Compound  Space group  System  Theory  Remark  Result
monoclinic Cu₅Ga₉Mg₅Y₃  #7  -  ML-DFT-r2SCAN  -  predicted band gap Eg 0.00 eV
triclinic BeAg₂SiO₄  #1  (001)-oriented surface, from the bulk band edges  ML-DFT-r2SCAN  -  ionisation energy 5.69 eV
cubic Sc₂Lu₂C₃  #199  -  ML-DFT-HSE06  -  predicted band gap Eg 1.12 eV
Pm-3n Nb3Te(100) on I4/mcm Ta2Ni(110)  -  -  ML-r2SCAN+rVV10  this method failed a lab check  work per unit area to separate the interface into two free surfaces 4.96 J m⁻²
MoSi₂N₄ monolayer supported on Pb (110)  -  -  ML-r2SCAN+rVV10  -  work of separation without relaxation 0.29 J m⁻²
cubic CaO (100) on a rhombohedral LiCoO₂ (10-14) substrate  -  -  ML-r2SCAN+rVV10 with HSE06 band edges  -  valence band discontinuity ΔEv (positive if higher in CaO) -0.24 eV
rhombohedral ZnSbF₆  #148  -  ML-DFT-r2SCAN  -  predicted band gap Eg 0.00 eV
PbTiO₃/KTaₓNb₁₋ₓO₃ (x = 0.75) heterostructure (substrate: PrScO₃(001))  -  -  an ML model of a dielectric-dependent hybrid with spin–orbit coupling  this method failed a lab check  conduction band discontinuity ΔEc (positive if higher in KTa₀.₇₅Nb₀.₂₅O₃) 0.01 eV
amorphous Bi₂₂La₁₈O₆₀  -  -  ML-r2SCAN+rVV10  a learned potential made the glass  density 7.24 g/cm^3
Zr6CoSb2  P-62m  neutral Sb vacancy, Sb-rich  ML-DFT-r2SCAN  -  defect formation enthalpy ΔHf 4.57 eV
tetragonal ZnHgMg₂S₄  #121  -  ML-DFT-r2SCAN  -  me* 0.242 m_e
monolayer GaS on Pt(110)  -  -  ML-r2SCAN+rVV10  -  work of separation without relaxation 1.27 J m⁻²
tetragonal Nb₃Si (100)/cubic Laves phase MgCu₂ (100)  -  -  ML-r2SCAN+rVV10  this method failed a lab check  work per unit area to separate the interface into two free surfaces 3.35 J m⁻²
orthorhombic C₅H₅NO₅S  #19  -  ML-DFT-r2SCAN  -  bulk modulus 15.0 GPa
GaN/a-Ho₀.₈Ti₀.₂O₁.₁₆N₀.₂₉ interface  -  -  ML-r2SCAN with hybrid band edges  a learned potential made the glass; this method failed a lab check; 4f levels left out  conduction band discontinuity ΔEc (positive if higher in Ho₀.₈Ti₀.₂O₁.₁₆N₀.₂₉) 1.15 eV
monoclinic Y₂AsH₃  #12  -  ML-DFT-r2SCAN  -  hole eff. mass 0.35 m_e
trigonal BaSb₂O₆  #162  -  ML-r2SCANh  -  clamped-ion dielectric permittivity ε(∞) 3.13
NaYP2S6  P-1  -  ML-DFT-r2SCAN  -  hole eff. mass 2.00 m_e
rhombohedral Ag₃NpZrFr₂Cl₁₃  #166  -  ML-r2SCAN+rVV10  -  hole eff. mass 4.0 m_e
trigonal Tl₃Mg₆SmLa₉O₉  #156  Mg–Tl antisite pair, charge: 0  ML-DFT-r2SCAN  -  antisite pair formation energy (nearby sites) 1.11 eV
InₓGa₁₋ₓAs (x = 0.125)/GaAs₁₋ₓPₓ (x = 0.875) heterostructure (substrate: GaP₀.₅₆₂₅Sb₀.₄₃₇₅(001))  -  -  ML-HSE06 with spin–orbit coupling  this method failed a lab check  valence band discontinuity ΔEv (positive if higher in In₀.₁₂₅Ga₀.₈₇₅As) 0.17 eV
SnC5ONH4SCl  P-1  -  ML-r2SCAN+rVV10  -  formation energy per atom -0.25 eV per atom
(Ca,Ga)Ox-inserted amorphous SiO₂/HfO₂ (inserted cations: 50% Ca, 50% Ga)  -  -  ML-DFT-r2SCAN  a learned potential made the glass; this method failed a lab check; the HfO2 is largely crystalline  ΔVth -0.456 V
iron-cobalt-boron-phosphorus glass (45 at.% Fe, 19 at.% Co, 23 at.% B and 13 at.% P)  -  -  ML-DFT-r2SCAN  a learned potential made the glass  density 7.06 g/cm^3
hexagonal Zr  #194  dilute Ga impurity  ML-DFT-r2SCAN  -  E_sol relative to the pure solute element -0.88 eV
orthorhombic InScSe₃  #36  Se-on-In antisite defect (SeIn)  ML-DFT-HSE06  further charges may be stable  (0/−) acceptor level above the valence band 0.82 eV
ZrSe₂ monolayer supported on 1T-TaSe₂  -  -  ML-r2SCAN+rVV10 with HSE06 band edges  this method failed a lab check  n-SBH 0.26 eV
monoclinic FeSbSe  #14  As on the Se site (AsSe), in the growth that favours it most  ML-r2SCAN with HSE06 band edges  further charges may be stable  defect formation enthalpy with the Fermi energy at midgap 0.26 eV
SrSnO₃/SrHfO₃ heterostructure (substrate: PbTiO₃(001))  -  -  an ML model of a dielectric-dependent hybrid with spin–orbit coupling  this method failed a lab check  valence band discontinuity ΔEv (positive if higher in SrSnO₃) -0.29 eV
monoclinic Pd₂Ti₂La  #12  -  ML-DFT-r2SCAN  -  bulk modulus 94 GPa
NiAs₂ on a BeTe (110) substrate  -  -  ML-r2SCAN with HSE06 band edges  this method failed a lab check  n-SBH 1.83 eV
crystalline TiN on an a-HfSiO₄ substrate, with 2 interfacial O atoms per nm²  -  -  ML-DFT-r2SCAN  a learned potential made the glass  ideal work of separation with unrelaxed surfaces 2.12 J m⁻²